Surrogate-model predictions

HfZrO4 (Pc), defect pair of scandium on the zirconium site and a hafnium antisite on the zirconium site, ordered alloy structure by estimated hybrid DFT (HSE06) -> binding energy (neutral defects, positive if bound) 0.02 eV
cubic Y2O3 (Ia-3), Ge on Y's site next to W on Y's site by ML-hybrid DFT (HSE06) -> binding energy (Ge_Y (q = +1) + W_Y (q = +1) → (Ge_Y-W_Y) (q = +2), positive if bound) 0.35 eV
rhombohedral perovskite LaAlO3, defect pair of the beryllium interstitial and arsenic on the aluminum site by ML-estimated hybrid DFT (HSE06) -> binding energy (As_Al (q = -2) + Be_i (q = 0) → (As_Al-Be_i) (q = -2), positive if bound) 1.08 eV
cubic Sc2O3 (Ia-3), Re on Sc's site next to interstitial H by estimated hybrid DFT (HSE06) -> binding energy (Re_Sc (q = +1) + H_i (q = +1) → (Re_Sc-H_i) (q = +2), positive if bound) -0.15 eV
HfSiO4 (I41/amd), Sn on Hf's site next to interstitial Cl by ML-estimated hybrid DFT (HSE06) -> binding energy (Fermi energy at the valence band edge, positive if bound) 0.25 eV
InP, defect pair of the fluorine interstitial and titanium on the indium site by ML-estimated hybrid DFT (HSE06) -> binding energy (neutral defects, positive if bound) 1.39 eV
zinc-blende SiGe (F-43m), defect pair of tin on the germanium site and bismuth on the silicon site, ordered alloy structure by surrogate hybrid DFT (HSE06) -> binding energy (Fermi energy at the conduction band edge, positive if bound) 0.03 eV
diamond-cubic Ge (Fd-3m), Pd on Ge's site next to interstitial Li by ML-estimated hybrid DFT (HSE06) -> binding energy (Pd_Ge (q = -2) + Li_i (q = +1) → (Pd_Ge-Li_i) (q = -1), positive if bound) 0.77 eV
BN (F-43m), defect pair of fluorine on the nitrogen site and beryllium on the boron site by ML-estimated hybrid DFT (HSE06) -> binding energy (Be_B (q = -1) + F_N (q = +2) → (Be_B-F_N) (q = +1), positive if bound) 2.45 eV
Si, defect pair of the chromium interstitial and the carbon interstitial by estimated hybrid DFT (HSE06) -> binding energy (C_i (q = 0) + Cr_i (q = +1) → (C_i-Cr_i) (q = +1), positive if bound) 1.31 eV
2H-MoS2 (P63/mmc), Si on Mo's site next to Si on Mo's site by ML-hybrid DFT (HSE06) -> binding energy (Si_Mo (q = 0) + Si_Mo (q = 0) → (Si_Mo-Si_Mo) (q = 0), positive if bound) 0.36 eV
Si2N2O (Cmc21), defect pair of the hydrogen interstitial and a missing oxygen atom by ML-hybrid DFT (HSE06) -> binding energy (v_O (q = 0) + H_i (q = -1) → (v_O-H_i) (q = -1), positive if bound) 0.91 eV
beta-Si3N4 (P63/m), defect pair of the potassium interstitial and tellurium on the nitrogen site by surrogate hybrid DFT (HSE06) -> binding energy (Te_N (q = -1) + K_i (q = -1) → (Te_N-K_i) (q = -2), positive if bound) 0.43 eV
InGaZnO4 (P2/m), W on In's site next to Y on Ga's site, an ordered alloy by ML-estimated hybrid DFT (HSE06) -> binding energy (W_In (q = +1) + Y_Ga (q = 0) → (W_In-Y_Ga) (q = +1), positive if bound) 0.12 eV
α-quartz GeO2, defect pair of the iron interstitial and titanium on the germanium site by ML-hybrid DFT (HSE06) -> binding energy (neutral defects, positive if bound) 0.22 eV
MgO, defect pair of scandium on the magnesium site and gallium on the magnesium site by ML-predicted hybrid DFT (HSE06) -> binding energy (Fermi energy at mid-gap, positive if bound) -0.41 eV
CuAu-I ordered InGaAs2 (P-4m2), defect pair of phosphorus on the arsenic site and carbon on the indium site, ordered alloy structure by ML-predicted hybrid DFT (HSE06) -> binding energy (Fermi energy at mid-gap, positive if bound) 0.12 eV
ferroelectric orthorhombic HfO2, defect pair of rhenium on the hafnium site and iodine on the oxygen site by ML-hybrid DFT (HSE06) -> binding energy (Fermi level at the host's own trapped hole's level, positive if bound) -1.39 eV
4H-SiC (P63mc), Be on C's site next to F on C's site by ML-predicted hybrid DFT (HSE06) -> binding energy (Be_C (q = -1) + F_C (q = +3) → (Be_C-F_C) (q = +2), positive if bound) 2.09 eV
GaP, defect pair of tantalum on the gallium site and beryllium on the gallium site by ML-estimated hybrid DFT (HSE06) -> binding energy (Be_Ga (q = -1) + Ta_Ga (q = +1) → (Be_Ga-Ta_Ga) (q = 0), positive if bound) 0.41 eV
ceria (CeO2) (Fm-3m), Ge on Ce's site next to Li on Ce's site by ML-hybrid DFT (HSE06) -> binding energy (Fermi energy at mid-gap, positive if bound) 0.53 eV
GaN, defect pair of niobium on the gallium site and carbon on the gallium site by ML-predicted hybrid DFT (HSE06) -> binding energy (Fermi energy at the conduction band edge, positive if bound) 1.01 eV
hexagonal La2O3 (P-3m1), defect pair of zinc on the lanthanum site and aluminum on the lanthanum site by ML-predicted hybrid DFT (HSE06) -> binding energy (neutral defects, positive if bound) 0.33 eV
cubic diamond (C), defect pair of a zirconium substitutional and a sulfur substitutional by ML-hybrid DFT (HSE06) -> binding energy (Fermi energy at the valence band edge, positive if bound) -0.17 eV